Sc4SBrN [Cmm2] by ML-r2SCAN+rVV10 -> heat of formation -1.5 eV/atom
cubic Tl2PtCl6(111)/tetragonal PbTiO3(100) by ML-r2SCAN+rVV10 (remark: this method failed a lab check) -> work of separation W<sub>sep</sub> 0.4 J m⁻²
Pd<sub>2</sub>MgSc<sub>2</sub> [P4/mbm] by ML-r²SCAN -> modulus of rigidity (G) 25 GPa
Gd<sub>5</sub>SrO<sub>7</sub>F<sub>3</sub> [Pmn2<sub>1</sub>] by ML-r²SCAN -> low-frequency dielectric constant 17
SrCo(SO4)2 [I-4m2] by ML-r2SCAN+U -> CBM effective mass 34 m_0
Ti<sub>9</sub>Nb<sub>2</sub>Ge<sub>3</sub>As<sub>7</sub>Pd<sub>3</sub>(230) surface [Pmn2<sub>1</sub>] by ML-r²SCAN -> E<sub>vac</sub> − E<sub>F</sub> 4.3 eV
CdSbS<sub>2</sub>F [C2/m] by ML-r²SCAN -> compression modulus 42 GPa
1L-h-BN on a Td-WTe<sub>2</sub> electrode by ML-r2SCAN+rVV10 -> unrelaxed interfacial cleavage energy 0.2 J m⁻²
ZrCu5 on Ge(111) by ML-r²SCAN -> areal energy density of the interface 0.4 J m⁻²
Cd7H4OCl2 [P21] by ML-r2SCAN+rVV10 -> compression modulus 31 GPa
YMg(110)/PaN(110) by ML-r2SCAN+rVV10 (remark: this method failed a lab check) -> work of separation W<sub>sep</sub> 2.3 J m⁻²
Au<sub>3</sub>Pt<sub>3</sub>Sc<sub>5</sub>Hf [P-31m] by ML-r²SCAN -> estimated band-gap energy 0.0 eV
RaB2O4 [Cmcm] by ML-PBE0 -> electronic part of the relative permittivity (ε<sub>el</sub>) 2.7
monolayer WSi2N4 on Mg(10-10) by ML-r2SCAN+rVV10 -> unrelaxed interfacial cleavage energy 0.2 J m⁻²
Cu(BF4)2 [#62] by ML-r2SCAN+U -> effective hole mass 24 m_0
Zn<sub>3</sub>CdTe<sub>4</sub> [I-42m], temperature: 300 by ML-r²SCAN -> mean κ<sub>lat</sub> at 300 K with no phonon–isotope scattering (r2SCAN phonon BTE) 8 W/mK
interface between HfN and CdSe(0001) by ML-r²SCAN -> areal energy density of the interface 0.5 J m⁻²
OsK<sub>2</sub>CsO<sub>4</sub> [I-4m2] by ML-r²SCAN -> effective hole mass 25 m_0
AcBr<sub>3</sub>(11-20) on tetragonal HfO<sub>2</sub>(100) by ML-r2SCAN+rVV10 with HSE06 band edges -> valence band offset E<sub>v</sub>(AcBr<sub>3</sub>) − E<sub>v</sub>(HfO<sub>2</sub>) -0.4 eV
MnMg<sub>7</sub>Cd<sub>24</sub>O<sub>32</sub> [Cm] by ML-r²SCAN -> modulus of rigidity (G) 25 GPa
Mn-doped Ag at 550 K by ML-r²SCAN -> Gibbs free energy of grain boundary segregation 0.0 eV
Al<sub>2</sub>Ag<sub>2</sub>O<sub>3</sub>Se [C2] by ML-r²SCAN -> ε<sub>∞</sub> (r2SCAN) 4.6
Rh<sub>3</sub>Pt<sub>3</sub>Sn<sub>4</sub>U<sub>6</sub>Ca<sub>4</sub> [P1], pair of Sn_U and U_Sn antisite defects, charge: 0 by ML-r²SCAN -> E<sub>f</sub> (close antisite pair) 1.4 eV
Hf3Mg2Ti2Be3N10 [R3c] by ML-r2SCANh (remark: without LO-TO splitting) -> highest Γ-point phonon frequency 864 cm⁻¹
AlSrSiO<sub>4</sub>Br [Cmmm], vacancy on the Br sublattice (V<sub>Br</sub>) by ML-r2SCAN with HSE06 band edges (remark: further charges may be stable) -> (-/0) charge transition level above the VBM 5.1 eV
Ba8Rh3TaO16 [I-4] by ML-HSE -> estimated band-gap energy 0.2 eV
Zr6In3Te2AsS6 [C2/m] by ML-GGA-PBEsol -> resistivity ρ at 300 K 94 μΩ-cm
Al<sub>2</sub>SrP<sub>2</sub>O<sub>7</sub> [R-3c] by ML-r²SCAN -> ε<sub>∞</sub> (r2SCAN) 2.6
TiAlCsO<sub>4</sub>(110) surface [F-43m] by ML-r²SCAN -> specific surface energy 1.1 J m⁻²
Ag(001) on CaZrO3(001) (orthorhombic perovskite structure) by ML-r2SCAN+rVV10 with HSE06 band edges -> Φ<sub>Bn</sub> 2.0 eV
TiSi<sub>2</sub>Zn [P4mm] by ML-r²SCAN -> heat of formation -0.3 eV/atom
amorphous 67.4SiO<sub>2</sub>–29SrO–2.1P<sub>2</sub>O<sub>5</sub>–1.6K<sub>2</sub>O (mol%) by ML-r²SCAN (remark: a learned potential made the glass) -> low-frequency dielectric constant 6.8